Values estimated by a neural network for real and hypothetical materials (not first-principles results).

Task: estimate the ML-r2SCAN with HSE06 band edges result for IrSn2 on AlGaSb2(001) (remark: this method failed a lab check).
Answer: electron Schottky barrier 0.49 eV